Properties predicted by machine learning for real and hypothetical materials (not calculations):

| Formula | Symmetry | System | Method | Remark | Result |
|---|---|---|---|---|---|
| CaPd5Au6 | Cmmm, no. 65 | - | ML-r2SCAN | - | formation energy -0.3 eV atom⁻¹ |
| K4HfIn3AgSe6 | R-3 | - | ML-TASK | - | estimated electronic band gap 1.7 eV |
| ZnInHgRhSe | R3 | - | ML-r2SCAN+rVV10 | - | compression modulus 73 GPa |
| In0.3125Ga0.6875As0.375Sb0.625/In0.5Ga0.5As0.5Sb0.5 heterojunction, (001) orientation, at the in-plane lattice constant of In0.5625Al0.4375Sb | - | - | ML-HSE06+SOC | this method failed a lab check | valence band discontinuity ΔEv (positive if higher in In0.3125Ga0.6875As0.375Sb0.625) 0.1 eV |
| non-crystalline Te69Sb31 | - | - | ML-HSE06 | a learned potential made the glass | estimated E_gap (excl. tail states) 1.1 eV |
| 1L-WSSe (Se side down)/Sn(100) interface | - | - | ML-r2SCAN+rVV10 with HSE06 band edges | this method failed a lab check | Schottky barrier height for electrons 1.0 eV |
| CdSiAsP | Cc, no. 9 | C on the P site | ML-HSE06 | further charges may be stable | trap level Et − Ev (0/-) 0.0 eV |
| SrZnOSe | Pnma, no. 62 | Al on the Zn site | ML-HSE06 | further charges may be stable | trap level Et − Ev (+/0) 3.2 eV |